Estimates for ideal, clean interfaces

ML-estimated r²SCAN+rVV10 predicts that orthorhombic Ti$_{3}$B$_{4}$(001) on a rutile IrO$_{2}$(110) substrate has a work of separation of 5.41 J/m^2. ML-estimated r²SCAN+rVV10 gives P63/mmc Mg(10-11) on Pm-3m VTc(100) a work of separation of 3.49 J/m^2. ML-estimated r²SCAN+rVV10 gives cubic YB$_{12}$(100) on a hexagonal Nb$_{2}$AlC(0001) substrate a work of separation of 4.97 J/m^2. ML-estimated r²SCAN+rVV10 gives a film of Sn(100) on VSi$_{2}$(0001) (C40 type) (remark: this method has passed no lab check, and failed one on pairs that react) a work of separation of 1.67 J/m^2. ML-estimated r²SCAN+rVV10 gives wurtzite-stannite Cu$_{2}$ZnSiS$_{4}$(010) on a trigonal SnS$_{2}$(0001) substrate a work of separation of 0.37 J/m^2. ML-estimated r²SCAN+rVV10 gives a film of Ce(111) on Al$_{2}$O$_{3}$(11$\bar{2}$0) (corundum structure) (remark: this method failed a lab check: a work of adhesion's change between two substrates) a work of separation of 1.81 J/m^2. ML-estimated r²SCAN+rVV10 gives fcc Au(111) on a rhombohedral TlSbTe$_{2}$(0001) substrate (remark: this method failed a lab check: work of separation) a work of separation of 0.72 J/m^2. ML-estimated r²SCAN+rVV10 gives a film of CuZn(110) on RuO$_{2}$(101) (rutile type) (remark: this method has passed no lab check, and failed one on pairs that react) a work of separation of 1.97 J/m^2. ML-estimated r²SCAN+rVV10 predicts that WC-type MoP(0001) on a cubic Laves phase YNi$_{2}$(111) substrate has a work of separation of 3.6 J/m^2. ML-estimated r²SCAN+rVV10 gives orthorhombic ZnSiN$_{2}$(010) on a tetragonal AgYTe$_{2}$(001) substrate a work of separation of 1 J/m^2. ML-estimated r²SCAN+rVV10 predicts that NaCl-type NdTe(100) on a monoclinic Ba$_{2}$Bi$_{2}$O$_{5}$(100) substrate (remark: this method failed a lab check: work of separation) has a work of separation of 0.87 J/m^2. ML-estimated r²SCAN+rVV10 gives rhombohedral PtTe(0001) on a wurtz-stannite AgCd$_{2}$GaS$_{4}$(100) substrate (remark: this method failed a lab check: work of separation) a work of separation of 0.38 J/m^2.